At the ML-r2SCAN level, K5Na2MgSi8 (Pbca) shows a mean lattice thermal conductivity with one isotope of each element at 300 K by the Boltzmann equation in r2SCAN of 0.45 W/(m K).
At the ML-r2SCAN+rVV10 level, Pb₂SSe (Amm2) (at 300 K) shows an isotopically pure lattice thermal conductivity of 1.29 W/(m K).
According to ML-r2SCAN+rVV10, KSbSe₂ (P1̄) (at 300 K) has an isotopically pure lattice thermal conductivity of 0.79 W/(m K).
According to ML-r2SCAN, BaO₇Si₂Zr (C2) (at 300 K) has an isotopically pure lattice thermal conductivity of 4.4 W/(m K).
At the ML-r2SCAN+rVV10 level, GeHfTe₄ (Cmc2₁) shows a mean lattice thermal conductivity with one isotope of each element at 300 K by the Boltzmann equation in r2SCAN of 3.3 W/(m K).
At the ML-r2SCAN level, Ag₂BaGeS₄ (I222) (at 300 K) shows an isotopically pure lattice thermal conductivity of 0.91 W/(m K).
At the ML-r2SCAN level, BiCs (P2₁/c) shows a mean lattice thermal conductivity with one isotope of each element at 300 K by the Boltzmann equation in r2SCAN of 0.286 W/(m K).
According to ML-r2SCAN, P₄Si₂Sr₃ (P2₁/c) (at 300 K) has an isotopically pure lattice thermal conductivity of 4.8 W/(m K).
According to ML-r2SCAN+rVV10, B₂Se₃ (I4₁md) (at 300 K) has an isotopically pure lattice thermal conductivity of 10.2 W/(m K).
According to ML-r2SCAN+rVV10, AsCuGa₂Se₂ (I4̄m2) (at 300 K) has an isotopically pure lattice thermal conductivity of 10.2 W/(m K).
At the ML-r2SCAN+rVV10 level, Ag₂CsS₄V (Ama2) shows a mean lattice thermal conductivity with one isotope of each element at 300 K by the Boltzmann equation in r2SCAN of 0.42 W/(m K).
According to ML-r2SCAN+rVV10, C₁₀H₁₀S₈ (P1̄) (temperature: 300) has a mean lattice thermal conductivity with one isotope of each element at 300 K by the Boltzmann equation in r2SCAN of 1.66 W/(m K).
According to ML-r2SCAN, InNaS₄Si (I4̄) (at 300 K) has an isotopically pure lattice thermal conductivity of 1.49 W/(m K).
At the ML-r2SCAN+rVV10 level, AlCu₃K₂Te₄ (C222) (temperature: 300) shows a mean lattice thermal conductivity with one isotope of each element at 300 K by the Boltzmann equation in r2SCAN of 0.71 W/(m K).
According to ML-r2SCAN, GaKP₂Sr (P2/m) (temperature: 300) has a mean lattice thermal conductivity with one isotope of each element at 300 K by the Boltzmann equation in r2SCAN of 2.56 W/(m K).
At the ML-r2SCAN level, Ca₄SnTe₅ (I4) (at 300 K) shows an isotopically pure lattice thermal conductivity of 3.05 W/(m K).
At the ML-r2SCAN+rVV10 level, Cl₄Nb (C2/m) shows a mean lattice thermal conductivity with one isotope of each element at 300 K by the Boltzmann equation in r2SCAN of 2.75 W/(m K).
According to ML-r2SCAN, Al₅Ba₆K₆Na₃P₁₂ (Ibam) has a mean lattice thermal conductivity with one isotope of each element at 300 K by the Boltzmann equation in r2SCAN of 1.08 W/(m K).
At the ML-r2SCAN level, CaNaO₆TaTi (Pc) (temperature: 300) shows a mean lattice thermal conductivity with one isotope of each element at 300 K by the Boltzmann equation in r2SCAN of 2.96 W/(m K).
At the ML-r2SCAN level, O₆PbSm₃ (R3̄) shows a mean lattice thermal conductivity with one isotope of each element at 300 K by the Boltzmann equation in r2SCAN of 4.4 W/(m K).
According to ML-r2SCAN+rVV10, Zn2OTe (I-42d) (at 300 K) has an isotopically pure lattice thermal conductivity of 7.1 W/(m K).
According to ML-r2SCAN, Cu₂ErLuO₄ (C2/m) (at 300 K) has an isotopically pure lattice thermal conductivity of 11.7 W/(m K).
According to ML-r2SCAN+rVV10, GeSTe (I2₁2₁2₁) (temperature: 300) has a mean lattice thermal conductivity with one isotope of each element at 300 K by the Boltzmann equation in r2SCAN of 2.19 W/(m K).
At the ML-r2SCAN level, ZnGa2S4 (I-42d) shows a mean lattice thermal conductivity with one isotope of each element at 300 K by the Boltzmann equation in r2SCAN of 14.4 W/(m K).
At the ML-r2SCAN level, INa₉O₂₄Rb₂Te₃Zn₆ (C2/c) (at 300 K) shows an isotopically pure lattice thermal conductivity of 1.55 W/(m K).
At the ML-r2SCAN level, Ga₄O₄Ti (I4̄2m) (at 300 K) shows an isotopically pure lattice thermal conductivity of 2.55 W/(m K).
At the ML-r2SCAN level, LiNbS₆ (Cc) (at 300 K) shows an isotopically pure lattice thermal conductivity of 1.65 W/(m K).
According to ML-r2SCAN+rVV10, RbSbTe3 (P21/m) (at 300 K) has an isotopically pure lattice thermal conductivity of 0.49 W/(m K).
According to ML-r2SCAN, C₈H₁₆Cl₂O₂Pt (C2/c) (temperature: 300) has a mean lattice thermal conductivity with one isotope of each element at 300 K by the Boltzmann equation in r2SCAN of 1.14 W/(m K).
At the ML-r2SCAN+rVV10 level, InO (P6₃/mmc) shows a mean lattice thermal conductivity with one isotope of each element at 300 K by the Boltzmann equation in r2SCAN of 23.8 W/(m K).
According to ML-r2SCAN, Na2GeO3 (P212121) has a mean lattice thermal conductivity with one isotope of each element at 300 K by the Boltzmann equation in r2SCAN of 2.66 W/(m K).
According to ML-r2SCAN, B₃GeLa (R3̄m) (temperature: 300) has a mean lattice thermal conductivity with one isotope of each element at 300 K by the Boltzmann equation in r2SCAN of 21.3 W/(m K).